Estimates for ideal, clean interfaces

Compound & Functional & Work of separation [J/m²] \\
\hline
BeAl2O4(101) (Pnma)/Sr2Sn(100) (Pnma) & ML-r2SCAN+rVV10 & 1.62 \\
LiPb(10-11) (R-3m)/Ti3Se4(11-20) (P63/m) & ML-r2SCAN+rVV10 & 0.78 \\